Wherever a method is named below, the value is a machine-learned estimate of what it would give, not a calculation or measurement. Some random noise has been added.

Within the ML-predicted HSE06 approximation, the binding energy (separated minus paired, all defects neutral) for substitutional As on the Si site in the first coordination shell of one Cd atom in place of a host Ge atom in SiGe (F-43m) takes the value about 1.7 eV.
For a defect pair in germanium with a single Mn interstitial next to Ni on a host lattice site, the binding energy (energy released when two neutral defects form a neutral pair) expected from ML-predicted HSE06 is 1.5 eV.
The value we adopt for the ML-predicted HSE06 neutral binding energy (referenced to the two isolated neutral defects, positive if pairing is favoured) of SiGe, ordered as zinc blende (the real alloy is random) containing the Al-on-Ge substitution and substitutional Na on the Si site as nearest neighbours is 1.1 eV.
ML-predicted HSE06 puts the pair binding strength (energy by which the neutral pair lies below its separate neutral constituents) for the nearest-neighbour configuration of the Zr_i defect and an interstitial Pd atom in Ge (Fd-3m) at 0.9 eV.
We report the ML-predicted HSE06 pair binding strength (energy by which the neutral pair lies below its separate neutral constituents) for a complex of the Si vacancy and a single Ru interstitial at nearest-neighbour separation in SiGe (F-43m) as 3.05 eV.
Note that the ML-predicted HSE06 binding energy (neutral pair relative to its separate neutral parts, positive if bound) for the nearest-neighbour pair of the Fe-on-Si substitution and interstitial Al in SiGe, ordered as zinc blende (the real alloy is random) is 2.62 eV.
Going by ML-predicted HSE06, the neutral-pair binding energy for an extra W atom between lattice sites in the first coordination shell of a single Ge vacancy in SiGe, ordered as zinc blende (the real alloy is random) should be about 2.5 eV.
The ML-predicted HSE06 functional places the neutral-state binding energy for SiGe, ordered as zinc blende (the real alloy is random) containing a single Mg atom replacing Ge and the Na_i defect as nearest neighbours at 1.76 eV.
ML-predicted HSE06 puts the interstitial-to-cluster binding energy for N at an interstitial site added to a monovacancy with two Si substituted in its first shell in germanium (remark: all defects neutral) at about 4.1 eV.
For Cd at a site normally held by Ge adjacent to one La atom in place of a host Ge atom in germanium, ML-predicted HSE06 gives the defect binding energy (pair and separate parts all uncharged, positive means bound) as 1.7 eV.
The ML-predicted HSE06 prediction for the association energy (energy released on pairing, with all species neutral) of the nearest-neighbour pair of interstitial vanadium and a single Pt atom replacing Si in SiGe, ordered as zinc blende (the real alloy is random) is about 1.9 eV.
Here the attachment energy (one extra neutral interstitial joining a neutral cluster, positive if bound) for the complex formed when an extra Fe atom between lattice sites joins the dopant-decorated vacancy GaV in Ge (Fd-3m) is given by ML-predicted HSE06 as 3.33 eV.
